These calculated values have been blurred a little, so none is exact

[approximate HSE06] monoclinic ZrO2, Y_Zr substitutional defect and Cl on the O sublattice on neighbouring sites (remark: the host may rearrange around Cl_O(+3); the host may rearrange around Y_Zr(+1)): binding energy (positive if they attract) (Cl_O(+3) + Y_Zr(+1) → Cl_O–Y_Zr(+4)) = 0.84 eV
[approximate r2SCAN] GaAs (space group F-43m), Be migration by the interstitial mechanism, zinc-blende, charge +2: energy barrier for diffusion (excluding formation) (in all three dimensions) = 0.3 eV